ML-r²SCAN gives the (001) face of Y3Zn2In2 (C2/m) a mean tensile surface stress (τ11 + τ22)/2 of 0.83 N/m.
ML-r²SCAN+U gives the (110) face of Cu3V2O8 (Cmc2_1) a mean tensile surface stress (τ11 + τ22)/2 of 0.15 N/m.
ML-r²SCAN predicts that the (001) face of YAg (Cmcm) has a mean tensile surface stress (τ11 + τ22)/2 of 0.87 N/m.
ML-r²SCAN gives the (10-11) surface of La5Si3 (P63/mcm) a mean tensile surface stress (τ11 + τ22)/2 of 0.74 N/m.
ML-r²SCAN predicts that the (20-21) face of Fe3Sb (P6_3/mmc) has a mean tensile surface stress (τ11 + τ22)/2 of 1.63 N/m.
ML-r²SCAN gives the (100) face of EuBeSi2 (Cmcm) a mean tensile surface stress (τ11 + τ22)/2 of 0.76 N/m.
ML-r²SCAN gives the (001) face of LiBaPd (P4/nmm) a mean tensile surface stress (τ11 + τ22)/2 of 0.56 N/m.
ML-r²SCAN predicts that the (001) surface of BiZr2O2 (I4/mmm) has a mean tensile surface stress (τ11 + τ22)/2 of 1.86 N/m.
ML-r²SCAN predicts that the (103) face of UMn2Si2 (I4/mmm) has a mean tensile surface stress (τ11 + τ22)/2 of 0.15 N/m.
ML-r²SCAN gives the (001) face of Sc5TiAu6 (Immm) a mean tensile surface stress (τ11 + τ22)/2 of 1.15 N/m.
ML-r²SCAN predicts that the (001) face of SmPtAl2 (Cmcm) has a mean tensile surface stress (τ11 + τ22)/2 of 1.47 N/m.
ML-r²SCAN predicts that the (120) face of DyBO3 (Pnma) has a mean tensile surface stress (τ11 + τ22)/2 of 0.64 N/m.